crystal	space group	system	method	E_mig [eV]
NdSb5O12	R-3m	Sb diffusing interstitially, ion charge: 2, path: the easiest	ML-r2SCAN on a learned potential's paths	1.25
RbErS2	P63/mmc	S migration by the vacancy mechanism, charge: -2, path: the easiest	ML-r2SCAN+rVV10 on a learned potential's paths	1.38